Crystal; Space group; Method; Result
Al0.6875Ga0.3125P0.875Sb0.125/GaAs0.625P0.375 on GaAs(001); -; ML-HSE06 with spin–orbit coupling; estimated second layer's gap 1.60 eV
Ca5B3O9F; Cm, No. 8; ML-r2SCAN; largest shear d 12.4 pC/N